Compound & Symmetry & Functional & ⟨ε$_{2}$^inter⟩ (800–2500 nm) \\
\hline
AlNi$_{9}$Zn$_{2}$ & P4/mmm, No. 123 & ML-DFT-r2SCAN & 50.4 \\
Al$_{4}$NiPd$_{2}$Y & R$\bar{3}$m, No. 166 & ML-DFT-r2SCAN & 28.6 \\
Ag$_{3}$AlLa$_{2}$ & P$\bar{1}$, No. 2 & ML-DFT-r2SCAN & 45.1 \\
B$_{6}$TiZr$_{2}$ & P6/mmm, No. 191 & ML-DFT-r2SCAN & 30.0 \\
GeMnTa$_{4}$ & P4/mcc, No. 124 & ML-DFT-r2SCAN & 40.2 \\
Mg$_{6}$NbTi & P4/mmm, No. 123 & ML-DFT-r2SCAN & 33.4 \\
Mg3Pd8 & C2/m & ML-DFT-r2SCAN & 42.9 \\
OPdZn & P4$_{2}$/mmc, No. 131 & ML-DFT-r2SCAN & 8.3 \\
AuPd$_{4}$Ta & C2/m, No. 12 & ML-DFT-r2SCAN & 38.1 \\
CaCo$_{6}$In$_{6}$ & Immm, No. 71 & ML-DFT-r2SCAN & 36.3 \\
HfPtS$_{5}$ & Cmcm, No. 63 & ML-r2SCAN+rVV10 & 7.2 \\
Al$_{3}$Sr$_{7}$ & C2/m, No. 12 & ML-DFT-r2SCAN & 27.0 \\
Ga$_{2}$GeLaZn & P4/nmm, No. 129 & ML-DFT-r2SCAN & 45.4 \\
Ag$_{8}$La$_{3}$Ta & R3m, No. 160 & ML-DFT-r2SCAN & 50.8 \\
La$_{4}$P$_{2}$Sb & C2/c, No. 15 & ML-DFT-r2SCAN & 15.4 \\
CuYZn$_{6}$ & R$\bar{3}$m, No. 166 & ML-DFT-r2SCAN & 45.4 \\
MnIrSc2 & Cmcm & ML-DFT-r2SCAN & 32.6 \\
Ag$_{8}$Pd$_{6}$SnZn$_{24}$ & I4/mmm, No. 139 & ML-DFT-r2SCAN & 52.2 \\
Ca2InAl & P4/mmm & ML-DFT-r2SCAN & 12.5 \\
AlCu$_{4}$ScZnZr & P4/mmm, No. 123 & ML-DFT-r2SCAN & 29.9 \\
FeLa$_{2}$NiSc$_{16}$ & I4mm, No. 107 & ML-DFT-r2SCAN & 38.5 \\
Cu$_{2}$Ge$_{4}$Sr$_{3}$ & P6$_{2}$22, No. 180 & ML-DFT-r2SCAN & 16.5 \\
In$_{3}$P$_{2}$Sr$_{2}$ & C2/m, No. 12 & ML-r2SCAN+rVV10 & 17.9 \\
AuGa$_{8}$La$_{3}$ & R3m, No. 160 & ML-DFT-r2SCAN & 60.0 \\